{"formula": "cubic Ge(100)/tetragonal Ca4P2O(001) interface", "xc": "ML-r²SCAN+rVV10 with HSE06 band edges", "band offset VBM(film) − VBM(substrate) [eV]": 1.42}